Machine-learning estimates, not calculations

Q: What does ML-predicted r2SCAN+rVV10 give for P63/mcm Zr5Si3(10-11) on P63/mcm Sc5Ge3(10-11)?
A: The work of separation W_sep is 2.96 J/m^2.

Q: What does ML-predicted r2SCAN+rVV10 give for orthorhombic Cu3Sn(001) on top of D8m V5Si3(110)?
A: The work of separation W_sep is 3.08 J/m^2.